orthorhombic BaTeO4 in Pbcn by ML-r2SCANh → total (electronic + ionic) dielectric constant 10
monoclinic Ba2Eu(PO4)2 in Cm by ML-r2SCAN+rVV10, with HSE06's ε∞ → total (electronic + ionic) dielectric constant 10
orthorhombic ordered Sc0.5Ga0.5N in Pnma by ML-r2SCAN → total (electronic + ionic) dielectric constant 22
rhombohedral Y3O3Se in R-3 by ML-r2SCAN → total (electronic + ionic) dielectric constant 15
monoclinic SrBiO(SbO4) in P2_1 by ML-r2SCAN → total (electronic + ionic) dielectric constant 13
tetragonal ordered Sn0.5Si0.5Se2 in I-42m by ML-r2SCAN and r2SCAN+rVV10 → total (electronic + ionic) dielectric constant 10
NaI·2H2O in P-1 by ML-r2SCAN and r2SCAN+rVV10 → total (electronic + ionic) dielectric constant 4.9
hexagonal La4MnOTe6 in P6_3mc by ML-r2SCAN and HSE06 → total (electronic + ionic) dielectric constant 23
cubic Be31NiO32 in Pm-3m by ML-r2SCAN+U and HSE06 → total (electronic + ionic) dielectric constant 8
orthorhombic PmSbSe3 in Pnma by ML-r2SCAN+rVV10 → total (electronic + ionic) dielectric constant 38
tetragonal Al12Tl3In3Sb8Te12 in I4/mcm by ML-r2SCAN+rVV10 → total (electronic + ionic) dielectric constant 22
monoclinic Ag4Nb2S7 in C2/c by ML-r2SCAN → total (electronic + ionic) dielectric constant 8
monoclinic InTaO4 in C2/m by ML-r2SCAN+U and HSE06 → total (electronic + ionic) dielectric constant 13
monoclinic LaBi3Ti3O12 in Pc by ML-r2SCAN → total (electronic + ionic) dielectric constant 86
cubic Rb2NaRuF6 in Fm-3m by ML-r2SCAN → total (electronic + ionic) dielectric constant 6.0
monoclinic CsTl7Re7F43 in P2_1/c by ML-r2SCAN and HSE06 → total (electronic + ionic) dielectric constant 9